Surrogate-model predictions

## wurtzite GaN in P6₃mc, V_Ga–Nb_Ga pair
ML-HSE06 results
remark: shallow levels aren't counted
(-1/0) thermodynamic transition level above the valence band edge: 1.78 eV

## A-La₂O₃, Lu_La–Al_La pair
ML-predicted HSE06 results
remark: shallow levels aren't counted
(0/+1) thermodynamic transition level above the valence band edge: 0.65 eV

## monoclinic HfO₂, N_O–N_O pair
ML-HSE06 results
remark: shallow levels aren't counted
(-2/+1) thermodynamic transition level above the valence band edge: 2.59 eV

## monoclinic ZrO₂ in P2₁/c, Sn_Zr–C_Zr pair
ML-estimated HSE06 results
remark: shallow levels aren't counted
(-6/-4) thermodynamic transition level above the valence band edge: 5.16 eV

## diamond cubic Si in Fd3̄m, Sb_Si–Pd_Si pair
surrogate HSE06 results
remark: shallow levels aren't counted
(0/+1) thermodynamic transition level above the valence band edge: 0.52 eV